Values estimated by a neural network for possibly hypothetical materials (not simulated directly)

When Au3Sc2Y (space group #123) is calculated with ML-r²SCAN, the absorption cross section per particle volume (C_abs/V) for a small sphere immersed in water, 700 to 1350 nm is 7.6 μm²/μm³. We ran ML-r2SCAN with HSE06's shift on a-PAlOxNy (P:Al = 79:21, O:N = 80:20) (remark: a learned potential made the glass; this method failed a lab check) and found that its refractive index at 633 nm is 1.62.